# A fitted model's guesses for materials that may not exist (not simulated directly)

Calculations on the (101) face of tetragonal In₂S₃ with ML-r2SCAN+rVV10 yield an IP of 6.31 eV.
With an ML model of the study of a defect (r2SCAN, against HSE06's band edges), we obtain for Mn at an interstitial site (Mnᵢ) in Cu₂AlSi₂As₃Se₂ in Imm2 (remark: further charges may be stable) an energy of formation of the defect with the Fermi energy at the gap centre, in the growth limit that favours it of 2.25 eV.
Calculations on Ga3CoNiGe3 in R3m with ML-DFT-r2SCAN yield a predicted band-gap energy of 0.00 eV.
With ML-DFT-r2SCAN, we obtain for CaCO3 in Pmmn (at 300 K) an isotopically pure κ_ph of 2.17 W m⁻¹ K⁻¹.
With ML-r2SCAN+rVV10 with HSE06 band edges, we obtain for a hexagonal CaP(10-10)/rhombohedral MgB₉N(0001) heterostructure a valence-band edge of CaP above that of MgB₉N of 0.59 eV.
With ML-r2SCAN+rVV10, we obtain for Rb₄LiNb₃SnS₁₁ in C2/c an enthalpy of formation of -1.26 eV atom⁻¹.
With ML-r2SCAN+rVV10, we obtain for the (112) face of Ti₂Zn₂In in P4/m a surface energy σ of 1.75 J m⁻².
With ML-r2SCAN+rVV10 with HSE06 band edges, we obtain for a cubic LaN(100)/stannite-type Ag₂ZnSnS₄(001) heterostructure a valence-band edge of LaN above that of Ag₂ZnSnS₄ of 0.66 eV.